Estimates for ideal, clean interfaces

| compound | method | interfacial work of separation [J/m^2] |
|---|---|---|
| Im-3m Na(110) on Pm-3n Nb3Te(110) | ML-r2SCAN+rVV10 | 1.1 |